Estimated by a model fitted to DFT

When cubic LaP(100) with a tetragonal BiOI(001) overlayer is calculated with ML-estimated r²SCAN+rVV10, the work of separation is 0.4 J/m².
We ran ML-estimated r²SCAN+rVV10 on P-6m2 MoP(0001) on Fd-3m C(111) (remark: this method failed a lab check: work of separation) and found that its work of separation is 6 J/m².
When Pnma PtSi(011) on P63/mmc Be(10-10) is calculated with ML-estimated r²SCAN+rVV10, the work of separation is 2.6 J/m².
When trigonal Sm2O2S(01-11) with an orthorhombic ZrSi(010) overlayer is calculated with ML-estimated r²SCAN+rVV10 (remark: this method failed a lab check: work of separation), the work of separation is 1 J/m².
We ran ML-estimated r²SCAN+rVV10 on rhombohedral Cs2O(10-14) with a tetragonal Sr2Nb5O9(001) overlayer (remark: this method failed a lab check: work of separation) and found that its work of separation is 1.8 J/m².
When Ga(010) on a WO3(−101) (monoclinic tungsten trioxide type) substrate is calculated with ML-estimated r²SCAN+rVV10 (remark: this method failed a lab check: a work of adhesion's change between two substrates), the work of separation is 0.9 J/m².
We ran ML-estimated r²SCAN+rVV10 on Ce(001) on a MoN-terminated MoN(11−20) (δ-MoN type) substrate (remark: this method has passed no lab check, and failed one on pairs that react) and found that its work of separation is 3.6 J/m².
We ran ML-estimated r²SCAN+rVV10 on L12 ThRh3(111) with an antiperovskite Ti3AlN(111) overlayer and found that its work of separation is 4.7 J/m².
When CuZn(110) on TaN-ended Ta2N(11−21) (ε-Fe2N structure) is calculated with ML-estimated r²SCAN+rVV10 (remark: this method has passed no lab check, and failed one on pairs that react), the work of separation is 3.1 J/m².
We ran ML-estimated r²SCAN+rVV10 on Ni(001) on SrHfO3(001) (orthorhombic perovskite structure) (remark: this method failed a lab check: a work of adhesion's change between two substrates) and found that its work of separation is 1.8 J/m².
We ran ML-estimated r²SCAN+rVV10 on tetragonal ZnGeP2(110) with a cubic GaSb(110) overlayer and found that its work of separation is 0.9 J/m².
We ran ML-estimated r²SCAN+rVV10 on Pm-3m PrMg(110) on Fm-3m TaC(100) and found that its work of separation is 2.2 J/m².
When trigonal Ac2O3(01-11) with a trigonal Pr2O2Se(0001) overlayer is calculated with ML-estimated r²SCAN+rVV10, the work of separation is 1.4 J/m².
We ran ML-estimated r²SCAN+rVV10 on orthorhombic ZrTe5(010) with an anti-ThCr2Si2-type Gd2BiO2(101) overlayer and found that its work of separation is 0.8 J/m².
We ran ML-estimated r²SCAN+rVV10 on Heusler Co2MnSn(110) with a cubic YSb(100) overlayer and found that its work of separation is 1.8 J/m².
When tetragonal InPS4(100) with a hexagonal Nb2GaC(0001) overlayer is calculated with ML-estimated r²SCAN+rVV10 (remark: this method failed a lab check: work of separation), the work of separation is 3.1 J/m².